CrTi on a HfO2 substrate
functional: ML-r2SCAN
remark: a learned potential made the glass
unrelaxed W_ad: 3.8 J/m²

PbRe3 on an Al2O3 substrate
functional: ML-r2SCAN
remark: a learned potential made the glass
unrelaxed W_ad: 0.2 J/m²